Approximate values from a learned model.

Task: estimate the ML-r²SCAN on a learned potential's paths result for S diffusing interstitially in orthorhombic CoNb<sub>2</sub>S<sub>4</sub> (Pnnm) (path: the easiest).
Answer: migration barrier 0.7 eV

Q: What does ML-DFT (r2SCAN) give for rhombohedral K<sub>2</sub>LiCoH<sub>6</sub> (R-3m) (remark: without LO-TO splitting)?
A: The highest zone-center phonon frequency is 1787 cm-1.

Q: What does ML-r²SCAN+rVV10 give for Sr<sub>2</sub>B<sub>2</sub>O<sub>5</sub>(100) grown on BaPdS<sub>2</sub>(110) (remark: this method failed a lab check)?
A: The work of separation is 0.7 J/m².

Q: What does ML-r²SCAN+rVV10 give for Pd<sub>3</sub>S(001) grown on PbZrO<sub>3</sub>(011) (remark: this method failed a lab check)?
A: The work of separation is 1.2 J/m².

Q: What does ML-DFT (r2SCAN) give for rhombohedral InDy(BO3)2 (R-3)?
A: The static dielectric constant is 11.

Q: What does ML-r²SCAN+rVV10 give for orthorhombic In<sub>2</sub>UO<sub>6</sub> (Pbcn)?
A: The shear modulus is 54 GPa.

Q: What does ML-r²SCAN+rVV10 give for monoclinic In<sub>2</sub>B<sub>2</sub>Se<sub>7</sub> (C2/c)?
A: The mean electron effective mass is 0.6 m_e.

Task: estimate the ML-RPBE result for the (013) surface of ZrSnRu6O16 (Immm).
Answer: adsorption energy of H by RPBE -1.0 eV